{"compound": "BaCaGa2Si2", "space_group": "P63/mmc", "method": "ML-DFT (r2SCAN)", "intraband plasma frequency [eV]": 3.54}